Task: estimate the ML-DFT (r2SCAN) result for Tl6Cu6Sn2Pb3Se14 (R3m).
Answer: hole mass 1.04 m_e

Task: estimate the ML-DFT (r2SCAN) result for NiSc2S4 (Imma).
Answer: hole mass 0.81 m_e

Q: What does ML-r2SCAN+rVV10 give for Mg2AuInSe4 (I-42m)?
A: The hole mass is 1.12 m_e.

Q: What does an ML model of a calculation of effective masses (r2SCAN on HSE06's structure, without spin-orbit coupling) give for Be3Ga4Si3Co2N12 (Pc)?
A: The mean hole mass is 3.12 mₑ.

Q: What does ML-DFT (r2SCAN) give for aluminium iodate (Al(IO3)3) (P63)?
A: The hole mass is 8.8 m_e.

Q: What does ML-DFT (r2SCAN) give for Cd5OSe4 (I-4m2)?
A: The hole mass is 0.94 m_e.

Task: estimate the ML-r2SCAN+rVV10 result for C17H14O2 (Cc).
Answer: hole mass 9.3 m_e

Task: estimate the ML-r2SCAN+rVV10 result for CsLiMnSe2 (I-4m2).
Answer: hole mass 1.85 m_e